Approximate values from a learned model for materials that may not exist (not calculations):

the SiO1.22N0.52/InGaAs2 insulator-semiconductor interface was studied in ML-r2SCAN with hybrid band edges (remark: a learned potential made the glass; this method failed a lab check), where its electron injection barrier equals 4.1 eV.